Surrogate-model predictions

formula	theory	remark	result
film of cubic V3Sb (111) on hexagonal CaAgP (0001)	ML-r2SCAN+rVV10	this method failed a lab check: work of separation	work of separation per unit area 1.8 J m-2
P63/mmc Sc2O2S(0001) on 6H SiC(0001)B	ML-r2SCAN+rVV10	-	work of separation per unit area 1.5 J m-2
film of tetragonal InGaP2 (100) [zincblende (110)] on layered perovskite Ca3Ti2O7 (100)	ML-r2SCAN+rVV10	-	work of separation per unit area 0.8 J m-2
film of monoclinic NbAs2 (20-1) on rhombohedral TlBiS2 (0001)	ML-r2SCAN+rVV10	this method failed a lab check: work of separation	work of separation per unit area 0.5 J m-2
P21/c Co2Al9(001) on R-3m CuCrO2(01-12)	ML-r2SCAN+rVV10	this method failed a lab check: work of separation	work of separation per unit area 1.9 J m-2
Sr (111)–Li2CO3 (001) interface	ML-r2SCAN+rVV10	this method failed a lab check: a work of adhesion's change between two substrates	interface separation energy 0.5 J m-2
Pnma Ru2Si(100) on P6/mmm YSi2(11-20)	ML-r2SCAN+rVV10	-	work of separation per unit area 4.8 J m-2
P4/mmm TiAlN2(001) [rock salt (100)] on Pnma LaYO3(001)	ML-r2SCAN+rVV10	this method failed a lab check: work of separation	work of separation per unit area 2 J m-2
film of cubic ScPd3 (111) on orthorhombic SrZnO2 (001)	ML-r2SCAN+rVV10	this method failed a lab check: work of separation	work of separation per unit area 1.9 J m-2
film of cubic YZn (110) on A15 Nb3Au (100)	ML-r2SCAN+rVV10	-	work of separation per unit area 3.3 J m-2
P63/mcm Sc5Ge3(10-11) on P21/m HfTe3(001)	ML-r2SCAN+rVV10	-	work of separation per unit area 1.5 J m-2
Mo (110)–PtCoO2 (11−20) interface	ML-r2SCAN+rVV10	this method has passed no lab check, and failed one on pairs that react	interface separation energy 3.9 J m-2
Pt(001) on Ga2O3(0001) (corundum structure)	ML-r2SCAN+rVV10	this method failed a lab check: a work of adhesion's change between two substrates	interface separation energy 1.3 J m-2
I41/amd Sn(110) on P21/c As2S3(010)	ML-r2SCAN+rVV10	this method failed a lab check: work of separation	work of separation per unit area 0.3 J m-2
film of tetragonal MoO2 (101) on rhombohedral LiPb (01-12)	ML-r2SCAN+rVV10	-	work of separation per unit area 1.7 J m-2
film of tetragonal Hf3Te2 (001) on cubic Nb3Sn (110)	ML-r2SCAN+rVV10	-	work of separation per unit area 1.6 J m-2
P6/mmm LaZn5(0001) on Fm-3m CaTe(100)	ML-r2SCAN+rVV10	this method failed a lab check: work of separation	work of separation per unit area 0.9 J m-2
film of rhombohedral LiRhO2 (10-14) on hexagonal CdSe (10-10)	ML-r2SCAN+rVV10	-	work of separation per unit area 0.8 J m-2
Ir (001)–YTaO4 (−111) interface	ML-r2SCAN+rVV10	this method failed a lab check: a work of adhesion's change between two substrates	interface separation energy 1.4 J m-2
film of cubic Xe (100) on cubic perovskite KMgH3 (110)	ML-r2SCAN+rVV10	-	work of separation per unit area 0.2 J m-2
Fm-3m CrN(100) on C2/c CaGa4O7(100)	ML-r2SCAN+rVV10	-	work of separation per unit area 2.5 J m-2
film of rhombohedral Bi (01-12) on rhombohedral GeTe (11-20)	ML-r2SCAN+rVV10	this method failed a lab check: work of separation	work of separation per unit area 0.5 J m-2
film of cubic BP (111)A on orthorhombic AlInN2 (010) [wurtzite (10-10)]	ML-r2SCAN+rVV10	-	work of separation per unit area 3.4 J m-2
film of γ-Ni (100) on bcc Cr (100)	ML-r2SCAN+rVV10	-	work of separation per unit area 4.1 J m-2